Q: What does ML-DFT (PBEsol) give for Ho5V2 [C2/c]?
A: The ρ(300 K) is 239 μΩ·cm.

Task: estimate the ML-r2SCAN meta-GGA result for CaFeSi3 [I4mm].
Answer: ρ(300 K) 40.0 μΩ·cm

Q: What does ML-r2SCAN meta-GGA give for YSc2Rh [Cmcm]?
A: The ρ(300 K) is 110 μΩ·cm.

Q: What does ML-r2SCAN meta-GGA give for Mg2InZn2Au [P4/mmm]?
A: The ρ(300 K) is 8.8 μΩ·cm.

Q: What does ML-DFT (PBEsol) give for BaScTaO2 [Pmma]?
A: The ρ(300 K) is 35.3 μΩ·cm.

Task: estimate the ML-r2SCAN meta-GGA result for YPd2Al [P63/mmc].
Answer: ρ(300 K) 16.5 μΩ·cm

Task: estimate the ML-r2SCAN meta-GGA result for HfZrSi [Pmmm].
Answer: ρ(300 K) 27.2 μΩ·cm

Task: estimate the ML-r2SCAN meta-GGA result for Tb2ZnCu6Al9 [P6/mmm].
Answer: ρ(300 K) 13.4 μΩ·cm

Task: estimate the ML-PBEsol+SOC result for Cr3Pt [Pm-3n].
Answer: ρ(300 K) 120 μΩ·cm

Q: What does ML-r2SCAN meta-GGA give for AuZnBi [Cmcm]?
A: The ρ(300 K) is 28.7 μΩ·cm.

Task: estimate the ML-r2SCAN meta-GGA result for Ta2C [I4/mcm].
Answer: ρ(300 K) 23.4 μΩ·cm

Q: What does ML-r2SCAN meta-GGA give for HfZr3Ga2 [I4/mmm]?
A: The ρ(300 K) is 57 μΩ·cm.

Task: estimate the ML-r2SCAN meta-GGA result for La8In3Sb10P [I41/amd].
Answer: ρ(300 K) 78 μΩ·cm

Task: estimate the ML-r2SCAN meta-GGA result for NiRh2Se4 [Fd-3m].
Answer: ρ(300 K) 106 μΩ·cm

Q: What does ML-r2SCAN meta-GGA give for BaSi4 [I4/mmm]?
A: The ρ(300 K) is 25.1 μΩ·cm.

Task: estimate the ML-r2SCAN meta-GGA result for Nb8In3GaC3N [P-6m2].
Answer: ρ(300 K) 30.5 μΩ·cm

Task: estimate the ML-r2SCAN meta-GGA result for TlNi2P2 [I4/mmm].
Answer: ρ(300 K) 25.4 μΩ·cm

Task: estimate the ML-r2SCAN meta-GGA result for In14Ga7RuPt3 [R-3m].
Answer: ρ(300 K) 47 μΩ·cm

Q: What does ML-r2SCAN meta-GGA give for Ca4Zn2NiPd [Cc]?
A: The ρ(300 K) is 22.7 μΩ·cm.

Task: estimate the ML-r2SCAN meta-GGA result for Mg2Pd3Zn [Cmmm].
Answer: ρ(300 K) 4.29 μΩ·cm

Task: estimate the ML-DFT (PBEsol) result for PtAs3B4 [Pmm2].
Answer: ρ(300 K) 19.7 μΩ·cm

Q: What does ML-DFT (PBEsol) give for Sc2AlB6 [Pbam]?
A: The ρ(300 K) is 13.5 μΩ·cm.

Q: What does ML-r2SCAN meta-GGA give for Ti2CP [P63/mmc]?
A: The ρ(300 K) is 21.7 μΩ·cm.

Task: estimate the ML-PBEsol+SOC result for Cu4S5 [R3m].
Answer: ρ(300 K) 45.4 μΩ·cm

Q: What does ML-DFT (PBEsol) give for Sr2ScTiO6 [C2/m]?
A: The ρ(300 K) is 60 μΩ·cm.

Q: What does ML-r2SCAN meta-GGA give for YbTiCo8P5 [C2/m]?
A: The ρ(300 K) is 94 μΩ·cm.

Task: estimate the ML-r2SCAN meta-GGA result for Dy3Ga2Sn3 [P-62m].
Answer: ρ(300 K) 27.0 μΩ·cm

Task: estimate the ML-r2SCAN meta-GGA result for Ga2N [R-3m].
Answer: ρ(300 K) 22.3 μΩ·cm

Q: What does ML-r2SCAN meta-GGA give for Zr2N [I41/amd]?
A: The ρ(300 K) is 47 μΩ·cm.

Q: What does ML-DFT (PBEsol) give for Gd4Hf2W27Au21N12 [Pbcm]?
A: The ρ(300 K) is 45.1 μΩ·cm.

Task: estimate the ML-DFT (PBEsol) result for MnZn [P4/mmm].
Answer: ρ(300 K) 17.9 μΩ·cm

Task: estimate the ML-r2SCAN meta-GGA result for Th4Zr3Al2N4 [R3m].
Answer: ρ(300 K) 59 μΩ·cm